Estimated by a model fitted to DFT

| formula | system | method | remark | (+1/−1) defect level above the top of the valence band [eV] |
|---|---|---|---|---|
| ferroelectric orthorhombic hafnium dioxide | titanium-arsenic pair (Ti<sub>Hf</sub>–As<sub>O</sub>) | ML-predicted DFT-HSE06 | shallow levels aren't counted | 2.62 |